In place of calculations or measurements, all entries below give a machine-learned model's estimate of what the named method would yield. Some random noise has been added.

In ML-predicted r2SCAN+rVV10, the interfacial work of separation (both surfaces relaxed, impurity retained by the one that binds it more strongly) associated with B-type pentoxide-type Nb2O5(110) covered first with H impurities at 6.8e14 cm⁻² and then with Os(0001) (remark: this method failed a lab check: a work of adhesion's change between two substrates) is 1.18 J/m2.
Method: ML-predicted r2SCAN+rVV10; property: relaxed work of separation (cost per unit area of detaching the film, with the impurity on the more favourable face); structure: Au(111) on Nb-ended NbB2(0001) (aluminium diboride structure) with an amount of F equivalent to 0.62 ML between them (remark: this method has passed no lab check, and failed one on pairs that react); value: about 1.2 J/m2.
The ML-predicted r2SCAN result for the relaxed work of adhesion of the AgMg(110)/α-MoB-type MoB(112) junction incorporating H at 1 monolayer coverage (remark: not checked against measurements) is 1.4 J/m².
Next is the Fe(110)-on-bixbyite-type Sc2O3(110) interface carrying Cl impurities at 7.3e14 cm⁻² (remark: not checked against measurements), where ML-predicted r2SCAN puts the work of separation after relaxation at 0.1 J/m2.
For CuPd(110) bonded to rutile-type MgF2(101) with 0.19 ML of S in between (remark: not checked against measurements), the relaxed film-substrate work of separation expected from ML-predicted r2SCAN is 0.00 J/m2.
Note that the ML-predicted r2SCAN+rVV10 relaxed separation work (lower of the values for leaving the impurity on the film or on the substrate) for the Pt(111)/ZrO2(001) (baddeleyite structure) interface with an amount of H equivalent to 1/2 ML (remark: this method failed a lab check: a work of adhesion's change between two substrates) is 1.0 J/m2.
Modelling NiAl(110) deposited over 2.9e14 atoms/cm² of S on N-ended TaN(11-21) (ε-TaN structure) (remark: not checked against measurements) with ML-predicted r2SCAN, one finds that the relaxed separation energy per unit area is 1.1 J/m².
What does ML-predicted r2SCAN give for the relaxed interfacial work of separation of an interface holding an amount of H equivalent to 0.29 ML between Cr(110) and Ta-ended TaN(0001) (tungsten carbide structure) (remark: not checked against measurements)? 5.3 J/m².
Using ML-predicted r2SCAN, we find that the relaxed work of separation for Mo(110)/rhombohedral perovskite-type LaAlO3(10-10) with H at 1/4 monolayer coverage between film and substrate (remark: not checked against measurements) is 0.9 J/m².
At the ML-predicted r2SCAN+rVV10 level, the relaxed adhesion energy (work per area to split the interface, minimized over which surface keeps the impurity) for an overlayer of In(101) on TiSi2(010) (C54 structure) with 3.7 atoms of H per square nanometre at the buried interface (remark: this method has passed no lab check, and failed one on pairs that react) is 1.3 J/m2.
Note that the ML-predicted r2SCAN+rVV10 interfacial work of separation for the Al3Sc(111)/Ti-ended TiB2(0001) (aluminium diboride structure) junction incorporating an amount of Cl equivalent to 3/4 ML (remark: this method has passed no lab check, and failed one on pairs that react) is about 0.5 J/m².
In the ML-predicted r2SCAN+rVV10 description of Ir(111) deposited over a sheet density of 1.4e15 S atoms per cm² on corundum-type In2O3(0001) (remark: this method failed a lab check: a work of adhesion's change between two substrates), the interfacial work of separation is about 0.7 J/m².
ML-predicted r2SCAN+rVV10 predicts the relaxed interfacial work of separation for an interface holding 5.7 atoms of H per square nanometre between Sb(0001) and S-ended Ti2SC(0001) (211 MAX structure) (remark: this method has passed no lab check, and failed one on pairs that react) to be 0.4 J/m2.
According to ML-predicted r2SCAN+rVV10, the relaxed separation work for the CuPd(110)/Hf-ended orthorhombic perovskite-type SrHfO3(101) interface after the addition of 7.5e14 C atoms per square centimetre (remark: this method failed a lab check: a work of adhesion's change between two substrates) equals 0.8 J/m².
According to ML-predicted r2SCAN+rVV10, the work of adhesion (energy per area to part the interface into relaxed surfaces, leaving the impurity where the energy is lower) for the interface between Pd(111) and Mo2C(111) (ζ-Fe2N structure) containing B impurities at 1.1e15 cm⁻² (remark: this method has passed no lab check, and failed one on pairs that react) equals about 4.0 J/m².
Next is a layer of Bi(0001) on a substrate of ruthenium diboride-type RuB2(110) with S at an areal density of 4.6 nm^-2 sandwiched between them (remark: this method has passed no lab check, and failed one on pairs that react), where ML-predicted r2SCAN+rVV10 puts the interfacial work of separation at 0.4 J/m².
Using ML-predicted r2SCAN, we find that the interfacial work of separation (both surfaces relaxed, impurity retained by the one that binds it more strongly) for a layer of Mo(110) on a substrate of TaN(001) (rock salt structure) with 10.4 atoms/nm² of Cl sandwiched between them (remark: not checked against measurements) is about 0.8 J/m².
